# ML estimates for known or invented materials (not first-principles results)

## monoclinic Ga₄CdAs₄S [Cm], v_Cd center
ML-r2SCAN+rVV10 with HSE06 band edges results
remark: further charges may be stable
trap level Et − Ev (1-/0): 0.08 eV

## orthorhombic Ba₂Cs₅S₄ICl₈ [Immm]
ML-r2SCAN+rVV10 results
effective mass of holes: 7.2 m₀

## orthorhombic TbP₃O₉ [C222₁], (010) facet, from the bulk band edges
ML-r2SCAN results
remark: 4f levels left out
ionization potential: 10.31 eV

## MgGa5N6 [P31m], (10-10) surface
ML-r2SCAN results
WF: 5.40 eV